ZnO (10-10)/HoNiSb (110)
functional: ML-r²SCAN+rVV10 with HSE06 band edges
remark: 4f levels left out
valence offset (film less substrate): -2.5 eV

GeSb2Te4 (0001)/BaSi2O5 (100)
functional: ML-r²SCAN+rVV10 with HSE06 band edges
valence offset (film less substrate): 1.8 eV

cubic CdS (110)/GeAsSe (001)
functional: ML-r²SCAN+rVV10 with HSE06 band edges
valence offset (film less substrate): -0.3 eV

Ba2ZnSb2 (110)/GaAs (111)B
functional: ML-r²SCAN+rVV10 with HSE06 band edges
valence offset (film less substrate): 0.1 eV

BaSe (100)/LiInGe (100) [F-43m]
functional: ML-r²SCAN+rVV10 with HSE06 band edges
valence offset (film less substrate): -2.5 eV

Fm-3m NaBr(110) on Cmc21 Gd3GaO6(110)
functional: ML-r²SCAN+rVV10 with HSE06 band edges
remark: 4f levels left out
valence offset (film less substrate): -0.2 eV

ScN (100)/CsPbF3 (100), fit 3
functional: ML-r²SCAN+rVV10 with HSE06 band edges
valence offset (film less substrate): 1.2 eV

MgCl2 (0001)/BaCO3 (001)
functional: ML-r²SCAN+rVV10 with HSE06 band edges
valence offset (film less substrate): -3.5 eV

Fm-3m Rb2Te(110) on P42/mnm SnO2(100)
functional: ML-r²SCAN+rVV10 with HSE06 band edges
valence offset (film less substrate): 2.2 eV

Y3GaO6 (110)/ZnF2 (100)
functional: ML-r²SCAN+rVV10 with HSE06 band edges
valence offset (film less substrate): 2.2 eV

BiTaO4 (010)/Ga2AsP (100) [zincblende (110)]
functional: ML-r²SCAN+rVV10 with HSE06 band edges
valence offset (film less substrate): -2.4 eV

SnO2 (100)/cubic HfO2 (111)
functional: ML-r²SCAN+rVV10 with HSE06 band edges
valence offset (film less substrate): -0.5 eV

Cs2TeBr6 (111)/MgAl2Se4 (0001)
functional: ML-r²SCAN+rVV10 with HSE06 band edges
valence offset (film less substrate): -1.0 eV

R-3m Sr3P2O8(0001) on Fm-3m MgO(100)
functional: ML-r²SCAN+rVV10 with HSE06 band edges
valence offset (film less substrate): -0.7 eV

Cu2WS4 (001)/AlSb (110)
functional: ML-r²SCAN+rVV10 with HSE06 band edges
valence offset (film less substrate): -1.4 eV

P42/mnm MgF2(110) on Cm ScAl3N4(010) [wurtzite (11-20)]
functional: ML-r²SCAN+rVV10 with HSE06 band edges
valence offset (film less substrate): -4.3 eV